Estimated by a model fitted to DFT

crystal, space group, case, theory, remark, result
rhombohedral lanthanum aluminium oxide, #167, "S_{i} migration, +2 charge state", ML-predicted r2SCAN, -, migration barrier 1.74 eV
hexagonal lanthanum sesquioxide, #164, "Pd_{i} migration, neutral", estimated r2SCAN, -, migration barrier 0.68 eV
4H-SiC, P63mc, Ti on Si's site next to interstitial Cu, estimated HSE06, -, binding energy (positive if they attract) (Ti_Si(0) + Cu_i(0) → Ti_Si–Cu_i(0)) 0.92 eV
monoclinic zirconium(IV) oxide, -, defect pair of an Al dopant on a Zr site and a Cd dopant on a Zr site (Al_{Zr}–Cd_{Zr}), ML-estimated HSE06, -, binding energy (positive if they attract) (between neutral defects) 1.22 eV
w-aluminium nitride, -, defect pair of a Cl dopant on a N site and a S dopant on a N site (Cl_{N}–S_{N}), estimated HSE06, shallow levels aren't counted, transition level above valence band (+1/0) 5.23 eV
indium gallium zinc oxide, #10, "defect pair of a Nb dopant on an In site and a native O interstitial (Nb_{In}–O_{i}), chemically ordered alloy", ML-HSE06, shallow levels aren't counted, transition level above valence band (+2/0) 1.87 eV
rutile tin(IV) oxide, #136, defect pair of a B dopant on a Sn site and a Sb dopant on a Sn site (B_{Sn}–Sb_{Sn}), ML-estimated HSE06, shallow levels aren't counted, transition level above valence band (+1/0) 0.58 eV
baddeleyite-type hafnium(IV) oxide, -, defect pair of an interstitial Cu atom and a native O interstitial (Cu_{i}–O_{i}), surrogate HSE06, -, binding energy (positive if they attract) (Cu_i(+2) + O_i(0) → Cu_i–O_i(+2)) 0.26 eV
c-boron nitride, -, defect pair of a Hf dopant on a B site and a Mg dopant on a B site (Hf_{B}–Mg_{B}), ML-estimated HSE06, shallow levels aren't counted, transition level below conduction band (+1/0) 5.34 eV
alpha-quartz silicon(IV) oxide, #154, defect pair of an As dopant on a Si site and a Hf dopant on a Si site (As_{Si}–Hf_{Si}), surrogate HSE06, -, binding energy (positive if they attract) (between neutral defects) 0.35 eV
bulk 2H-tungsten(IV) selenide, #194, "Ge_{i} migration, neutral", ML-r2SCAN, -, migration barrier 1.03 eV
zincblende zinc monosulfide, #216, defect pair of a Hf dopant on a Zn site and an interstitial Mn atom (Hf_{Zn}–Mn_{i}), surrogate HSE06, shallow levels aren't counted, transition level above valence band (+4/+3) 0.3 eV
diamond-cubic elemental silicon, #227, "Cd_{i} migration, +2 charge state", estimated r2SCAN, -, migration barrier 0.51 eV
HfZrO4, Pc, "W on Hf's site next to a vacancy of Hf, an ordered alloy", surrogate HSE06, -, binding energy (positive if they attract) (W_Hf(-4) + v_Hf(-4) → W_Hf–v_Hf(-8)) -1.42 eV
B3 aluminium arsenide, -, defect pair of a Cl dopant on an As site and a Zn dopant on an Al site (Cl_{As}–Zn_{Al}), ML-estimated HSE06, -, binding energy (positive if they attract) (Cl_As(0) + Zn_Al(-1) → Cl_As–Zn_Al(-1)) 0.47 eV
beta-gallium sesquioxide, -, defect pair of a Ca dopant on a Ga site and an I dopant on an O site (Ca_{Ga}–I_{O}), estimated HSE06, -, binding energy (positive if they attract) (Ca_Ga(0) + I_O(+1) → Ca_Ga–I_O(+1)) 0.93 eV
wurtzite ZnO, P63mc, Lu on Zn's site next to interstitial F, ML-predicted HSE06, -, binding energy (positive if they attract) (between neutral defects) 2.94 eV
diamond-cubic carbon, #227, "Cl–vacancy pair moving on the C sublattice, +1 charge state", ML-estimated HSE06, -, migration barrier 6.65 eV
wurtzite gallium mononitride, #186, "Ni–vacancy pair moving on the Ga sublattice, -3 charge state", estimated r2SCAN, -, migration barrier 1.99 eV
θ-aluminum(III) oxide, -, defect pair of a Mn dopant on an Al site and an interstitial vanadium atom, estimated HSE06, -, binding energy (positive if they attract) (Mn_Al(-1) + vanadium_i(+1) → Mn_Al–vanadium_i(0)) 1.26 eV
zircon (ZrSiO4), -, defect pair of a P dopant on a Zr site and an interstitial Mn atom (P_{Zr}–Mn_{i}), estimated HSE06, shallow levels aren't counted, transition level above valence band (+3/+2) 2.52 eV
zincblende gallium monophosphide, -, defect pair of a S dopant on a P site and an interstitial Li atom (S_{P}–Li_{i}), ML-estimated HSE06, shallow levels aren't counted, transition level below conduction band (+2/0) 0.19 eV
B1 magnesium monoxide, -, defect pair of a Ga dopant on a Mg site and a S dopant on an O site (Ga_{Mg}–S_{O}), ML-predicted HSE06, -, binding energy (positive if they attract) (between neutral defects) 0.62 eV
sinoite (disilicon dinitride oxide), -, defect pair of a Cl dopant on a N site and a N-on-O antisite defect (Cl_{N}–N_{O}), ML-estimated HSE06, -, binding energy (positive if they attract) (Cl_N(-2) + N_O(-1) → Cl_N–N_O(-3)) -0.77 eV
fluorite calcium difluoride, -, defect pair of a C dopant on a F site and an interstitial C atom (C_{F}–C_{i}), estimated HSE06, -, binding energy (positive if they attract) (C_F(+1) + C_i(+1) → C_F–C_i(+2)) 3.66 eV
sphalerite-type cadmium(II) telluride, -, defect pair of a F dopant on a Te site and an interstitial Na atom (F_{Te}–Na_{i}), ML-predicted HSE06, shallow levels aren't counted, transition level above valence band (+2/0) 1.06 eV
ZB gallium monoarsenide, -, defect pair of an As-on-Ga antisite defect and a Nb dopant on a Ga site (As_{Ga}–Nb_{Ga}), ML-predicted HSE06, -, binding energy (positive if they attract) (between neutral defects) 0.33 eV
zincblende zinc monoselenide, -, defect pair of a Ba dopant on a Zn site and a Li dopant on a Zn site (Ba_{Zn}–Li_{Zn}), surrogate HSE06, -, binding energy (positive if they attract) (between neutral defects) 0.26 eV
rutile titanium(IV) oxide, -, defect pair of a Ba dopant on a Ti site and a F dopant on an O site (Ba_{Ti}–F_{O}), ML-HSE06, shallow levels aren't counted, transition level above valence band (-1/-2) 3.16 eV
zincblende indium monophosphide, #216, "Ga–vacancy pair moving on the P sublattice, +3 charge state", ML-r2SCAN, -, migration barrier 1.98 eV
bixbyite diindium trioxide, -, defect pair of an interstitial Na atom and an interstitial Ni atom (Na_{i}–Ni_{i}), ML-HSE06, shallow levels aren't counted, transition level above valence band (+2/+1) 2.03 eV
garnet Y3Al5O12, #230, "Zr_{i} migration, +4 charge state", ML-predicted r2SCAN, -, migration barrier 1.69 eV